# Machine-learning estimates (not simulated directly)

Calculations on an isolated Ag impurity in Hf (hafnium metal) (P63/mmc, no. 194) with ML-r2SCAN yield a heat of solution from its element of 0.45 eV.
With ML-r2SCAN, we obtain for an isolated V impurity in body-centered cubic elemental tantalum a heat of solution from its element of 0.31 eV.